Rough figures, taken from calculations and perturbed at random

When N in place of one C atom paired with a vacant Si site in 4H-SiC is calculated with approximate HSE06 (remark: N_C–v_Si can rearrange into a lower defect), the -2/-3 ionization level above the VBM is 2.52 eV.